Properties predicted by machine learning for real and hypothetical materials (not simulated directly):

[ML-r²SCAN+rVV10 with HSE06 band edges] ML SnS2/Cu(111) (remark: this method failed a lab check): electron barrier = 0.25 eV